Neural-network predictions for known or invented materials (not simulated directly):

When ScRe2 in contact with cadmium sulfide (10-10) is calculated with ML-r2SCAN, the interfacial energy per unit area (γ_int) is -0.3 J/m^2.
When cobalt(0001) on top of carbon(001) (diamond type) is calculated with ML-r²SCAN+rVV10 (remark: this method failed a lab check), the work of separation is 3.8 J/m^2.
When InGaAs2(001) [zincblende (100)]/tin monoxide (001) is calculated with ML-r²SCAN+rVV10 (remark: this method failed a lab check), the work of separation is 0.4 J/m^2.
When Ba4Si20Pd3Pt9 [P-3] is calculated with ML-PBEsol with spin–orbit coupling, the ρ(300 K) is 51 μΩ cm.
We ran ML-r²SCAN+rVV10 on RbNi4Sb2 [R-3m] and found that its ΔEf is -0.2 eV/atom.
We ran ML-r²SCAN+rVV10 with HSE06 band edges on silicon disulfide (010) deposited on barium stannate (100) and found that its band offset VBM(SiS2) − VBM(BaSnO3) is -0.9 eV.
When a Ge0.3125Si0.6875/In0.3125Ga0.6875As0.125P0.875 heterostructure on Ge(110) is calculated with ML-HSE06 with spin–orbit coupling (remark: this method failed a lab check), the band offset VBM(Si0.6875Ge0.3125) − VBM(In0.3125Ga0.6875As0.125P0.875) is 0.4 eV.
When Pt3Sn(111) on top of Re-ended rhenium diboride-type rhenium diboride (0001) is calculated with ML-r²SCAN+rVV10 (remark: this method failed a lab check), the work of separation is 4.4 J/m^2.
We ran ML-r²SCAN+rVV10 on ZnAu2S4 in bilayer form (remark: this method failed a lab check) and found that its work of separation is 0.34 J/m^2.
When R-3c LaCuO3(01-12) on Cmc21 BaMgF4(010), fit 2 is calculated with ML-r²SCAN+rVV10 (remark: this method failed a lab check), the work of separation is 0.9 J/m^2.
When AgCu2PdSc2 (110) [I4mm] is calculated with ML-r²SCAN+rVV10, the work function Φ is 4.0 eV.
When Re3Mn on amorphous HfSiO4 is calculated with ML-r2SCAN (remark: a learned potential made the glass; this method failed a lab check), the effective metal work function is 4.4 eV.